crystal & symmetry & system & theory & remark & transition level above valence band (+1/0) [eV] \\
\hline
Ag$_3$NbS$_4$ & P$\bar{4}$3m, No. 215 & point defect $\mathrm{H_{i}}$ & ML-HSE06 & further charges may be stable & 1.26 \\
MgGa$_2$O$_4$ (magnesium gallate) & Imma, No. 74 & point defect $\mathrm{Si_{Ga}}$ & ML-HSE06 & further charges may be stable & 4.53 \\
ReO3-type scandium fluoride & - & point defect $\mathrm{Zr_{Sc}}$ & ML-r2SCAN with HSE06 band edges & further charges may be stable & 7.49 \\
Hg$_2$Zn$_3$GeP$_2$Se$_4$ & P$\bar{4}$m2, No. 115 & point defect $\mathrm{Mg_{Se}}$ & ML-DD-RSH-CAM & further charges may be stable & 1.01 \\
K$_5$Y$_2$Ge$_4$O$_{13}$F & P2$_1$/m, No. 11 & point defect $\mathrm{Vac_{O}}$ & ML-DD-RSH-CAM & further charges may be stable & 4.09 \\
SrEr$_2$Cu$_3$Bi$_3$Se$_4$S$_6$ & Pmc2$_1$, No. 26 & point defect $\mathrm{Sr_{Bi}}$ & ML-r2SCAN+rVV10 with HSE06 band edges & further charges may be stable; 4f levels left out & 0.08 \\
NaMg$_2$Si$_4$As$_7$ & P2$_1$, No. 4 & point defect $\mathrm{Vac_{As}}$ & ML-HSE06 & further charges may be stable & 0.57 \\
AlN (aluminum nitride) & P4$_2$/mnm, No. 136 & point defect $\mathrm{Hf_{Al}}$ & ML-r2SCAN with HSE06 band edges & further charges may be stable & 4.80 \\
RbInO$_2$ & R$\bar{3}$m, No. 166 & point defect $\mathrm{Vac_{O}}$ & ML-DD-RSH-CAM & further charges may be stable & 3.94 \\
In$_3$AsP$_2$ & Cc, No. 9 & point defect $\mathrm{Te_{P}}$ & ML-HSE06 & further charges may be stable & 1.08 \\
La$_3$MgGaS$_7$ & P6$_3$, No. 173 & point defect $\mathrm{Ga_{Mg}}$ & ML-r2SCAN with HSE06 band edges & further charges may be stable & 2.42 \\
Pb1 Pr2 Se8 Si2 & Cc & Se$_{\mathrm{Si}}$ defect & ML-DD-RSH-CAM & further charges may be stable; 4f levels left out & 0.82 \\
Cd$_3$Se$_2$S & Cc, No. 9 & point defect $\mathrm{Mg_{Cd}}$ & ML-HSE06 & further charges may be stable & 0.01 \\
NbVO$_5$ & P2$_1$/c, No. 14 & point defect $\mathrm{O_{i}}$ & ML-r2SCAN with HSE06 band edges & further charges may be stable & 1.78 \\
O6 Pa1 Rb2 Ta1 & Fm$\bar{3}$m & O$_{\mathrm{i}}$ defect & ML-r2SCAN with HSE06 band edges & further charges may be stable & 0.91 \\
GdAgS4 & R-3c & N on S's site & ML-HSE06 & further charges may be stable & 0.23 \\